# Learned estimates of DFT results for possibly hypothetical materials (not first-principles results)

Calculations on a (310) slab of cubic YHf3N4 in Pm-3m with ML-LDA yield a surface energy of 2.01 J/m2. Calculations on a (0001) slab of trigonal HoLu3Te2S2 in P-3m1 with ML-r2SCAN yield a surface energy of 0.89 J/m2. With ML-r2SCAN, we obtain for a (201) slab of monoclinic MnPdTa in Pm a surface energy of 2.06 J/m2. Calculations on the (100) surface of Ba3CdSi4O12 in Im-3m with ML-r2SCAN yield a surface energy of 0.81 J/m2. Calculations on a (100) slab of monoclinic KTbP2O7·2H2O in P21/c with ML-r2SCAN yield a surface energy of 0.40 J/m2. Calculations on a (101) slab of tetragonal NiGa2Te4 in I-4 with ML-r²SCAN+rVV10 yield a surface energy of 0.48 J/m2. With ML-r²SCAN+U, we obtain for a (21-30) slab of hexagonal calcium telluride in P63/mmc a surface energy of 0.57 J/m2. Calculations on a (102) slab of tetragonal Sr2LaGaO in P4/mmm with ML-r²SCAN+rVV10 yield a surface energy of 0.92 J/m2. Calculations on a (331) slab of cubic potassium telluride in Fm-3m with ML-r²SCAN+rVV10 yield a surface energy of 0.27 J/m2. With ML-PBEsol, we obtain for a (110) slab of tetragonal W5GeSi2 in I4/mcm a surface energy of 2.20 J/m2. With ML-r²SCAN+rVV10, we obtain for a (111) slab of cubic AlPt in Pm-3m a surface energy of 1.51 J/m2. With ML-r2SCAN, we obtain for a (201) slab of orthorhombic Ru2SnS4 in Cmmm a surface energy of 0.58 J/m2. With ML-r2SCAN, we obtain for the (311) surface of CdCr2S4 in Fd-3m a surface energy of 0.95 J/m2. With ML-r2SCAN, we obtain for a (112) slab of tetragonal Zr15Ta8Nb4C15N12 in P4mm a surface energy of 2.28 J/m2. With ML-r2SCAN, we obtain for a (112) slab of tetragonal Ba3Al2O6 in I4/mmm a surface energy of 0.78 J/m2. With ML-r2SCAN, we obtain for a (100) slab of monoclinic ZnAl4Te7 in C2 a surface energy of 0.37 J/m2. Calculations on the (150) surface of MnNi4Sn in Cmmm with ML-r2SCAN yield a surface energy of 1.73 J/m2. Calculations on a (110) slab of orthorhombic LiLa4GeO8 in Cmmm with ML-r²SCAN+U yield a surface energy of 0.80 J/m2. With ML-r2SCAN, we obtain for a (103) slab of orthorhombic beryllium imide in Pmn21 a surface energy of 0.96 J/m2. With ML-r2SCAN, we obtain for a (011) slab of orthorhombic NiMo2O5 in Cmcm a surface energy of 0.90 J/m2. With ML-r2SCAN, we obtain for a (211) slab of tetragonal Tb4CuAl in P4/mcc a surface energy of 1.13 J/m2. With ML-r2SCAN, we obtain for a (111) slab of antiperovskite Ni3CdN a surface energy of 1.64 J/m2. With ML-r2SCAN, we obtain for the (110) surface of Na4TeO5 in I4/m a surface energy of 0.67 J/m2. With ML-r2SCAN, we obtain for a (101) slab of tetragonal Sc6AgIn in P4/mmm a surface energy of 1.34 J/m2. With ML-r2SCAN, we obtain for a (0001) slab of rhombohedral Li3Rh2Cd3 in R3m a surface energy of 0.85 J/m2. Calculations on a (100) slab of orthorhombic Y2ScB6 in Pbam with ML-r2SCAN yield a surface energy of 2.25 J/m2. Calculations on a (103) slab of tetragonal AgCdInSe3 in I-42d with ML-r²SCAN+rVV10 yield a surface energy of 0.52 J/m2. With ML-r2SCAN, we obtain for a (210) slab of cubic perovskite RbPaO3 a surface energy of 1.06 J/m2. Calculations on a (101) slab of tetragonal ordered Cu2TeBr0.5Cl0.5 in I-42m with ML-r2SCAN yield a surface energy of 0.19 J/m2. With ML-r²SCAN+rVV10, we obtain for the (0001) surface of RhFI in P63mc a surface energy of 0.15 J/m2. With ML-r²SCAN+rVV10, we obtain for a (11-2) slab of monoclinic Ba2Pd2As in C2/m a surface energy of 0.70 J/m2. Calculations on a (100) slab of cubic Y4As3 in I-43d with ML-r2SCAN yield a surface energy of 1.06 J/m2.